Values estimated by a neural network (not simulated directly):

Tc dissolved in W at 750 K was studied in ML-DFT-r2SCAN, where its free energy of solute segregation to grain boundaries equals -0.60 eV.
the GaAs₁₋ₓPₓ (x = 0.25)/GaP₁₋ₓSbₓ (x = 0.375) heterojunction, (001) orientation, at the in-plane lattice constant of GaSb was studied in ML-HSE06+SOC (remark: this method failed a lab check), where its CBO (second layer relative to the first layer) equals 0.31 eV.
Within ML-r2SCAN+rVV10, hexagonal MoSe₂(0001)/pyrochlore Gd₂Ti₂O₇(110) (remark: this method failed a lab check) is found to have an ideal work of separation of 0.35 J/m^2.
ordered ZrTe₀.₅S₁.₅ in P3̄m1, no. 164 was studied in ML-r2SCAN+rVV10, where its estimated energy band gap equals 0.17 eV.
Within ML-r2SCAN+rVV10 with HSE06 band edges, a Co(101̄0) contact to single-layer SnSe (remark: this method failed a lab check) is found to have an n-SBH of 0.52 eV.
A vacancy on the Sb sublattice in Ti₂RuPdSb₂ in I4̄2d, no. 122 was studied in ML-DFT-HSE06 (remark: further charges may be stable), where its transition level ε(1+/0) measured from the VBM equals 0.50 eV.
Within ML-r2SCAN+rVV10 with HSE06 band edges, a B2 TbMg(110)/tetragonal Cu₂HgGeS₄(001) Schottky contact (remark: this method failed a lab check; 4f levels left out) is found to have an n-SBH of 0.46 eV.
magnesium pyrovanadate in C2/m, no. 12 was studied in ML-r2SCAN+U (remark: without LO-TO splitting), where its maximum zone-center phonon frequency (no LO-TO splitting) equals 985 cm-1.